## W4Si3 (space group P6/mmm, no. 191)
ML-r²SCAN results
ħω_p: 4.96 eV